These calculated values have been blurred a little, so none is exact

Crystal & Space group & System & Functional & Remark & Result \\
\hline
Si (silicon) & - & complex of substitutional sulfur and substitutional sulfur & approximate HSE & - & E$_{b}$ for neutral pair from neutral constituents (positive = bound) 2.15 eV \\
hafnon (hafnium silicate) & - & complex of boron at the silicon position and a silicon-on-hafnium antisite defect & approximate HSE & - & E$_{b}$ for (B$_\text{Si}$-Si$_\text{Hf}$)$^{-1}$ from B$_\text{Si}^{-1}$ + Si$_\text{Hf}^{0}$ (positive = bound) 1.42 eV \\
alpha-quartz silica & - & complex of magnesium at the silicon position and nitrogen at the oxygen position & approximate HSE & Mg_Si–N_O can rearrange into a lower defect; the host may rearrange around Mg_Si(+1); a lower state of Mg_Si(+1) may be missing & E$_{b}$ for (Mg$_\text{Si}$-N$_\text{O}$)$^{+2}$ from Mg$_\text{Si}^{+1}$ + N$_\text{O}^{+1}$ (positive = bound) 5.12 eV \\
β-Ga2O3 & C2/m & C on O's site next to N on O's site & approximate HSE & - & E$_{b}$ for (C$_\text{O}$-N$_\text{O}$)$^{+3}$ from C$_\text{O}^{+3}$ + N$_\text{O}^{0}$ (positive = bound) 2.97 eV \\
AlN (aluminum nitride) & - & complex of calcium at the aluminum position and zirconium at the aluminum position & approximate HSE & - & E$_{b}$ for (Ca$_\text{Al}$-Zr$_\text{Al}$)$^{+2}$ from Ca$_\text{Al}^{+1}$ + Zr$_\text{Al}^{+1}$ (positive = bound) -0.09 eV \\
4H-SiC & P63mc & B on C's site next to Si on C's site & approximate HSE & - & E$_{b}$ for (B$_\text{C}$-Si$_\text{C}$)$^{+1}$ from B$_\text{C}^{0}$ + Si$_\text{C}^{+1}$ (positive = bound) 1.57 eV \\
monoclinic hafnium oxide & P2$_{1}$/c, No. 14 & complex of magnesium at the hafnium position and magnesium at the hafnium position & approximate HSE & the host may rearrange around Mg_Hf–Mg_Hf(0) & E$_{b}$ for (Mg$_\text{Hf}$-Mg$_\text{Hf}$)$^{0}$ from Mg$_\text{Hf}^{0}$ + Mg$_\text{Hf}^{0}$ (positive = bound) 0.6 eV \\
fluorite calcium fluoride & - & complex of sodium at the calcium position and sodium at the calcium position & approximate HSE & - & E$_{b}$ for neutral pair from neutral constituents (positive = bound) -0.36 eV \\